Estimates for ideal, clean interfaces

1. hexagonal Pt2Si3 (10-10)/trigonal CaMg2Sb2 (0001) stack: ML-predicted r²SCAN+rVV10 (remark: this method failed a lab check: work of separation) ideal work of separation (W_sep) 0.99 J/m2
2. orthorhombic YSi (001)/hexagonal MgB2 (10-11) stack: ML-predicted r²SCAN+rVV10 ideal work of separation (W_sep) 1.87 J/m2
3. monoclinic TiO (201)/monoclinic Nb2Se3 (10-1) stack: ML-predicted r²SCAN+rVV10 ideal work of separation (W_sep) 1.52 J/m2
4. P6422 TaSi2(10-10) on I4/mcm Zr2Ni(211): ML-predicted r²SCAN+rVV10 ideal work of separation (W_sep) 4.27 J/m2
5. P63/mmc Ti(0001) on P-62m CaP(10-10): ML-predicted r²SCAN+rVV10 (remark: this method failed a lab check: work of separation) ideal work of separation (W_sep) 2.7 J/m2
6. Cmcm SrSn(010) on I4/mmm In(110): ML-predicted r²SCAN+rVV10 ideal work of separation (W_sep) 0.91 J/m2
7. cubic ScPt3 (100)/tetragonal BaWO4 (001) stack: ML-predicted r²SCAN+rVV10 (remark: this method failed a lab check: work of separation) ideal work of separation (W_sep) 1.36 J/m2
8. P4/mmm CuAu(110) on P-4m2 AlInP2(112) [zincblende (110)]: ML-predicted r²SCAN+rVV10 (remark: this method failed a lab check: work of separation) ideal work of separation (W_sep) 1.63 J/m2
9. cubic Pt (111)/hexagonal Pr (0001) stack: ML-predicted r²SCAN+rVV10 ideal work of separation (W_sep) 4.5 J/m2
10. P63/mmc Ti2AlC(0001) on P63/mmc Tl(10-10): ML-predicted r²SCAN+rVV10 ideal work of separation (W_sep) 2.33 J/m2
11. orthorhombic PdGe (011)/orthorhombic Sr3As4 (010) stack: ML-predicted r²SCAN+rVV10 (remark: this method failed a lab check: work of separation) ideal work of separation (W_sep) 1.06 J/m2
12. tetragonal MoSi2 (110)/cubic Ag (111) stack: ML-predicted r²SCAN+rVV10 ideal work of separation (W_sep) 2.3 J/m2
13. orthorhombic LaRh (010)/cubic LaPb3 (110) stack: ML-predicted r²SCAN+rVV10 ideal work of separation (W_sep) 1.62 J/m2
14. cubic LaH2 (111)/hexagonal AuSn (10-10) stack: ML-predicted r²SCAN+rVV10 ideal work of separation (W_sep) 1.52 J/m2
15. I4/mmm TiGa3(001) on P63/mmc Mg(0001): ML-predicted r²SCAN+rVV10 ideal work of separation (W_sep) 2.07 J/m2
16. orthorhombic Y4C5 (010)/orthorhombic MgB4 (100) stack: ML-predicted r²SCAN+rVV10 (remark: this method failed a lab check: work of separation) ideal work of separation (W_sep) 2.37 J/m2